Rough figures, taken from calculations and perturbed at random

sapphire (alumina), $\mathrm{H_{i}}$–$\mathrm{C_{O}}$ complex by approximate HSE06 → complex binding energy (positive = bound) for $\mathrm{C_{O}}^{0}$ + $\mathrm{H_{i}}^{1+}$ → ($\mathrm{C_{O}}$-$\mathrm{H_{i}}$)$^{1+}$ 1.53 eV
rhombohedral perovskite lanthanum aluminate, $\mathrm{H_{i}}$–$\mathrm{Ca_{La}}$ complex by approximate HSE06 → complex binding energy (positive = bound) for neutral defects 5.3 eV
ordered zinc-blende Si$_{0.5}$Ge$_{0.5}$, interstitial Zn diffusion, q=0 by approximate HSE06 → ΔE$_m$ for 3D migration 1.42 eV
diamond cubic silicon in Fd-3m, $\mathrm{Sb_{Si}}$–$\mathrm{Au_{Si}}$ complex by approximate HSE06 → E$_{CBM}$ - E(1+/0) 0.82 eV
alpha-germanium, $\mathrm{Sn_{Ge}}$–$\mathrm{S_{Ge}}$ complex by approximate HSE06 → complex binding energy (positive = bound) for E$_F$ at the CBM 0.32 eV
monoclinic zirconia in P2$_1$/c, $\mathrm{Sr_{Zr}}$–$\mathrm{Sr_{Zr}}$ complex by approximate HSE06 → complex binding energy (positive = bound) for E$_F$ at the CBM -0.36 eV
TaN in P-6m2, Ag migration by the vacancy mechanism, WC-type, on Ta's site, paired with a vacancy of Ta by approximate r²SCAN → E$_m$ in the (0 0 1) plane 3.09 eV
α-quartz germanium dioxide, $\mathrm{N_{O}}$–$\mathrm{N_{O}}$ complex by approximate HSE06 → E(1+/0) - E$_{VBM}$ 3.42 eV
cubic diamond (carbon), $\mathrm{Be_{C}}$–$\mathrm{Be_{C}}$ complex by approximate HSE06 → complex binding energy (positive = bound) for $\mathrm{Be_{C}}^{0}$ + $\mathrm{Be_{C}}^{1+}$ → ($\mathrm{Be_{C}}$-$\mathrm{Be_{C}}$)$^{1+}$ 2.86 eV
monoclinic hafnium oxide in P2$_1$/c, $\mathrm{La_{Hf}}$–$\mathrm{In_{Hf}}$ complex by approximate HSE06 → complex binding energy (positive = bound) for E$_F$ at midgap 0.05 eV
beta-silicon nitride, $\mathrm{Ti_{Si}}$–$\mathrm{Mg_{Si}}$ complex by approximate HSE06 (remark: some electrons of Mg_Si–Ti_Si(-3) may be the host's own) → E(2-/3-) - E$_{VBM}$ 4.79 eV
α-quartz silica, $\mathrm{C_{Si}}$–$\mathrm{C_{O}}$ complex by approximate HSE06 (remark: C_O–C_Si(+4) may not be converged; the host may rearrange around C_O–C_Si(+4)) → E(4+/2+) - E$_{VBM}$ 0.36 eV